Formula & Method & Unrelaxed work of separation W_sep [J/m^2] \\
\hline
PtTe2 monolayer on a VS2 electrode & ML-r2SCAN+rVV10 & 0.3 \\
Bi2Se3 monolayer on an IrTe2 electrode & ML-r2SCAN+rVV10 & 0.3 \\
monolayer Bi2Te3 on As(01-12) & ML-r2SCAN+rVV10 & 0.3 \\
monolayer Bi2Te3 on RhTe2 & ML-r2SCAN+rVV10 & 0.3 \\
antimonene monolayer on a Nb2CS2 electrode & ML-r2SCAN+rVV10 & 0.3 \\
ZrS2 monolayer on an Ag (111) electrode & ML-r2SCAN+rVV10 & 0.9 \\
PbI2 monolayer on a Mg (10-10) electrode & ML-r2SCAN+rVV10 & 0.2 \\
α-In2Se3 monolayer (tetrahedral In down) on a Pd (100) electrode & ML-r2SCAN+rVV10 & 1.8 \\
phosphorene monolayer on an Al (100) electrode & ML-r2SCAN+rVV10 & 0.7 \\
MoS2 monolayer on a TiSe2 electrode & ML-r2SCAN+rVV10 & 0.3 \\
SnO monolayer on a Hf (0001) electrode & ML-r2SCAN+rVV10 & 1.6 \\
antimonene monolayer on a Pd (110) electrode & ML-r2SCAN+rVV10 & 3.1 \\
monolayer MoSSe (Se side down) on Sb(01-12) & ML-r2SCAN+rVV10 & 0.4 \\
α-In2Se3 monolayer (tetrahedral In down) on an Al (111) electrode & ML-r2SCAN+rVV10 & 0.3 \\
monolayer ZrS3 on Au(110) & ML-r2SCAN+rVV10 & 0.7 \\
SnSe monolayer on an As (01-12) electrode & ML-r2SCAN+rVV10 & 0.4 \\
monolayer SnS on As(01-12) & ML-r2SCAN+rVV10 & 0.4 \\
BiOCl monolayer on a Cd (10-10) electrode & ML-r2SCAN+rVV10 & 0.3 \\
monolayer α-In2Se3 (tetrahedral In down) on WSi2(110) & ML-r2SCAN+rVV10 & 1.7 \\
MoSi2N4 monolayer on a Cu (110) electrode & ML-r2SCAN+rVV10 & 0.5 \\
WSe2 monolayer on a Ru (10-11) electrode & ML-r2SCAN+rVV10 & 1.3 \\
WSSe monolayer (Se side down) on a NiAl (110) electrode & ML-r2SCAN+rVV10 & 0.5 \\
PtTe2 monolayer on a PdBi2 electrode & ML-r2SCAN+rVV10 & 0.5 \\
monolayer BiOCl on Al(111) & ML-r2SCAN+rVV10 & 0.3 \\
SnSe2 monolayer on an IrO2 (110) electrode & ML-r2SCAN+rVV10 & 0.7 \\
BiOCl monolayer on a HfTe2 electrode & ML-r2SCAN+rVV10 & 0.2 \\
monolayer WS2 on Ir(100) & ML-r2SCAN+rVV10 & 1.7 \\
monolayer GaTe on Bi(0001) & ML-r2SCAN+rVV10 & 0.2 \\
MoS2 monolayer on an IrTe2 electrode & ML-r2SCAN+rVV10 & 0.3 \\
BiOBr monolayer on a VTe2 electrode & ML-r2SCAN+rVV10 & 0.2 \\
Bi2Te3 monolayer on a Ru (0001) electrode & ML-r2SCAN+rVV10 & 1.9 \\
SnS2 monolayer on a Pt (100) electrode & ML-r2SCAN+rVV10 & 2.7 \\